However they are worded, all statements below give machine-learned estimates of the named method's results, not calculations or measurements. Some random noise has been added.

When a defect pair of substitutional Ca and interstitial Mo (Ca(Si)–Mo(i)) in diamond cubic Si (Fd-3m) is treated with ML-predicted HSE06, the binding energy E_b for neutral pair from neutral constituents (positive means attraction) is 2.50 eV.
For the complex formed by a bismuth atom occupying a nitrogen lattice site and manganese at an interstitial site (Bi_N–Mn_i) in h-boron nitride, the ML-predicted HSE06 binding energy (positive if they attract) (between neutral defects) is 0.01 eV.
The value we adopt for the ML-predicted r2SCAN interface segregation energy of one platinum atom in an interstitial position at the interface of Zr0.9Y0.1O1.95 on Si(001) (remark: an idealized interface; a learned potential made the glass) is -0.5 eV.
ML-predicted r2SCAN+rVV10 relaxed separation work for Ru(0001) on Si-terminated La2SiO5(010) with carbon at 4.8 atoms per nm² between them (remark: this method failed a lab check: a work of adhesion's change between two substrates): 1.2 J m⁻².
As for a single tin atom replacing Ge at the interface of Ge(001) with an overlayer of V3Ir (remark: an idealized interface), the interface segregation energy (lowest-energy interface site minus semiconductor bulk site) with ML-predicted r2SCAN comes out at -0.4 eV.
What does ML-predicted HSE06 give for the binding energy (positive if they attract) (between neutral defects) of the Cu–As complex (Cu_{Ge}–As_{Si}) in zinc blende Si0.5Ge0.5 (ordered alloy phase)? 1.6 eV.
For a vacancy with three Ga and one As on neighbouring lattice sites in diamond cubic Si, ML-predicted HSE06 gives the total binding energy (neutral cluster relative to all its separate neutral parts, positive if bound) as about 5.8 eV.
Evaluating the interfacial work of separation for the interface between Ti(0001) and LaScO3(010) containing 8.2 atoms of nitrogen per square nanometre (remark: this method failed a lab check: a work of adhesion's change between two substrates) with ML-predicted r2SCAN+rVV10 gives about 2.42 J m⁻².
The ML-predicted r2SCAN interface segregation energy for the Te_Si substitutional defect at the plane of contact between V2B3 and Si(001) (remark: an idealized interface) is -2.1 eV.
For B on Zn's site next to interstitial Fe in ZnTe (F-43m), we find the ML-predicted HSE06 binding energy E$_{b}$ for neutral defects (isolated defects minus complex) to be 2.2 eV.
[ML-predicted HSE06] The binding energy (positive if they attract) (between neutral defects) for the Ba-F pair (Ba_Ge–F_Ge) in zincblende Si0.5Ge0.5 (F-43m, No. 216, an ordered alloy) is about 2.9 eV.
The value we adopt for the ML-predicted r2SCAN minimum segregation energy (interface minus semiconductor interior, at the most favourable site) of an interface between Ga0.7La0.3O1.5 and Si(001) containing a single niobium interstitial (remark: an idealized interface; a learned potential made the glass) is about 0.1 eV.
Property: segregation energy per dopant atom; system: an interface between Ir and Ge(001) containing substitutional sulfur (remark: an idealized interface); ML-predicted r2SCAN value: -2.7 eV.
Here the interfacial segregation energy (energy at the preferred interface site, taking the semiconductor interior as zero) for a single scandium interstitial sitting between the LaGa2 film and the Si(110) surface (remark: an idealized interface) is given by ML-predicted r2SCAN as -1.68 eV.
